Estimated by a model fitted to DFT

YGa2(10-11)/AlB2-type YSi2(11-20) stack; ML-predicted r2SCAN+rVV10; work of separation (WoS): 1.6 J m⁻²
Ir(001) on Ca-ended CaSnO3(010) (orthorhombic perovskite structure); ML-predicted r2SCAN+rVV10 (remark: this method failed a lab check: a work of adhesion's change between two substrates); interfacial cleavage energy: 1.4 J m⁻²
Mo5Si3(110)/Y4C5(010) stack; ML-predicted r2SCAN+rVV10; work of separation (WoS): 3.6 J m⁻²
P4/mmm TiAl(001) on I4/mcm Ir3Si(001); ML-predicted r2SCAN+rVV10; work of separation (WoS): 6.5 J m⁻²
YB4(001)/InP(110) stack; ML-predicted r2SCAN+rVV10 (remark: this method failed a lab check: work of separation); work of separation (WoS): 1.9 J m⁻²
Be(0001) on VC(001) (rock salt structure); ML-predicted r2SCAN+rVV10 (remark: this method has passed no lab check, and failed one on pairs that react); interfacial cleavage energy: 2.6 J m⁻²
ZrTe5(010)/Mo(110) stack; ML-predicted r2SCAN+rVV10; work of separation (WoS): 1.8 J m⁻²
Ac(110)/CuAl2(110) stack; ML-predicted r2SCAN+rVV10; work of separation (WoS): 2.2 J m⁻²
InGaO3(10-12)/Sr4As2O(001) stack; ML-predicted r2SCAN+rVV10; work of separation (WoS): 1.1 J m⁻²
BAs(100)/Na2HgO2(001) stack; ML-predicted r2SCAN+rVV10; work of separation (WoS): 2.6 J m⁻²
InTe(100)/CsO(010) stack; ML-predicted r2SCAN+rVV10 (remark: this method failed a lab check: work of separation); work of separation (WoS): 0.5 J m⁻²
TiGe2(111)/SrNb2O6(011) stack; ML-predicted r2SCAN+rVV10 (remark: this method failed a lab check: work of separation); work of separation (WoS): 0.7 J m⁻²
TiN(001)/FeB-type TiB(101) interface; ML-predicted r2SCAN+rVV10 (remark: this method has passed no lab check, and failed one on pairs that react); interfacial cleavage energy: 2.6 J m⁻²
Sn(101)/SnS(100) stack; ML-predicted r2SCAN+rVV10 (remark: this method failed a lab check: work of separation); work of separation (WoS): 0.5 J m⁻²
RbSmS2(10-14)/InGaSb2(100) [zincblende (110)] stack; ML-predicted r2SCAN+rVV10; work of separation (WoS): 0.5 J m⁻²
YIr2(110)/Li2CeP2(10-11) stack; ML-predicted r2SCAN+rVV10 (remark: this method failed a lab check: work of separation); work of separation (WoS): 2.6 J m⁻²
Amm2 BaTiO3(100) on P42/m PdS(001); ML-predicted r2SCAN+rVV10; work of separation (WoS): 1 J m⁻²
P6/mmm NdGa2(0001) on P4/mmm BaNb4O6(001); ML-predicted r2SCAN+rVV10; work of separation (WoS): 2.2 J m⁻²
Cs2O(0001)/Ta2O5(111) stack; ML-predicted r2SCAN+rVV10; work of separation (WoS): 0.6 J m⁻²
Pnma BaCu2S2(100) on R-3m GaGeTe(0001); ML-predicted r2SCAN+rVV10; work of separation (WoS): 0.6 J m⁻²
Pt2Si(101)/tetragonal MoO2(001) stack; ML-predicted r2SCAN+rVV10; work of separation (WoS): 1.6 J m⁻²
PdCu3(111)/K2Pt(111) stack; ML-predicted r2SCAN+rVV10 (remark: this method failed a lab check: work of separation); work of separation (WoS): 1.4 J m⁻²
Fd-3m TiW(111) [bcc (111)] on R-3m RbTmS2(10-14); ML-predicted r2SCAN+rVV10 (remark: this method failed a lab check: work of separation); work of separation (WoS): 1.7 J m⁻²
Co(0001) on AlF3(10−10) (rhombohedral trifluoride structure); ML-predicted r2SCAN+rVV10 (remark: this method failed a lab check: a work of adhesion's change between two substrates); interfacial cleavage energy: 0.7 J m⁻²
P-3m1 PdTe2(0001) on P63/mmc Zr3Al3C5(0001); ML-predicted r2SCAN+rVV10; work of separation (WoS): 1.7 J m⁻²
CaS(100)/Al4C3(0001) stack; ML-predicted r2SCAN+rVV10; work of separation (WoS): 0.6 J m⁻²
Si2N2O(100)/ScBO3(10-11) stack; ML-predicted r2SCAN+rVV10; work of separation (WoS): 2.8 J m⁻²
LiPb(10-11)/V3Ge(100) stack; ML-predicted r2SCAN+rVV10; work of separation (WoS): 2.1 J m⁻²
Pd(110)/LiZnN(110) stack; ML-predicted r2SCAN+rVV10 (remark: this method failed a lab check: work of separation); work of separation (WoS): 2.5 J m⁻²
monoclinic Ga2O3(100)/HgCdO2(11-1) stack; ML-predicted r2SCAN+rVV10; work of separation (WoS): 0.8 J m⁻²
Hf2Ge(112)/Ir(111) stack; ML-predicted r2SCAN+rVV10; work of separation (WoS): 4.8 J m⁻²
Li(110)/monoclinic tungsten trioxide-type WO3(−101) interface; ML-predicted r2SCAN+rVV10 (remark: this method failed a lab check: a work of adhesion's change between two substrates); interfacial cleavage energy: 2.1 J m⁻²